Estimated by a model fitted to DFT

ML-estimated r2SCAN+rVV10 run on orthorhombic ZrPtGe(001)/hexagonal MgB2(10-10) finished: work of separation per unit area = 3.5 J/m^2
ML-estimated r2SCAN+rVV10 run on Ag(001)/TiAl-terminated Ti3AlN(001) (antiperovskite type) interface (remark: this method has passed no lab check, and failed one on pairs that react) finished: interface separation energy = 2.3 J/m^2
ML-estimated r2SCAN+rVV10 run on trigonal Sb2Te(0001)/hexagonal Ta4AlC3(0001) finished: work of separation per unit area = 1.8 J/m^2
ML-estimated r2SCAN+rVV10 run on P63/mmc Hf(0001) on P-31m Ta2N(11-2-1) finished: work of separation per unit area = 5 J/m^2
ML-estimated r2SCAN+rVV10 run on Be(0001)/Si3N4(0001) (α-silicon nitride structure) interface (remark: this method failed its lab check) finished: interface separation energy = 2.1 J/m^2
ML-estimated r2SCAN+rVV10 run on Pm-3m SrMg(110) on Fm-3m Au(111) finished: work of separation per unit area = 2.5 J/m^2
ML-estimated r2SCAN+rVV10 run on Zr(0001)/BaSO4(100) (baryte type) interface (remark: this method failed a lab check: a work of adhesion's change between two substrates) finished: interface separation energy = 1.2 J/m^2
ML-estimated r2SCAN+rVV10 run on orthorhombic ScGe(010)/cubic HoTl(110) finished: work of separation per unit area = 1.8 J/m^2
ML-estimated r2SCAN+rVV10 run on Ba(110)/YAlO3(001) (orthorhombic perovskite type) interface (remark: this method failed a lab check: a work of adhesion's change between two substrates) finished: interface separation energy = 0.9 J/m^2
ML-estimated r2SCAN+rVV10 run on hexagonal V2AlC(0001)/cubic RbH(110) (remark: this method failed a lab check: work of separation) finished: work of separation per unit area = 1.3 J/m^2
ML-estimated r2SCAN+rVV10 run on L12 CuAu3(111)/hexagonal ZrB2(0001) finished: work of separation per unit area = 3.9 J/m^2
ML-estimated r2SCAN+rVV10 run on fcc Pd(110)/tetragonal TiH2(101) finished: work of separation per unit area = 3.5 J/m^2
ML-estimated r2SCAN+rVV10 run on L12 VIr3(100)/tetragonal Ir3Si(110) finished: work of separation per unit area = 7.7 J/m^2
ML-estimated r2SCAN+rVV10 run on α-W(110)/cubic TiW(111) [bcc (111)] finished: work of separation per unit area = 4.9 J/m^2
ML-estimated r2SCAN+rVV10 run on monoclinic BiSe2(100)/orthorhombic Au2O3(110) finished: work of separation per unit area = 1.8 J/m^2
ML-estimated r2SCAN+rVV10 run on face-centered cubic Ag(100)/cubic BAs(110) (remark: this method failed a lab check: work of separation) finished: work of separation per unit area = 1.4 J/m^2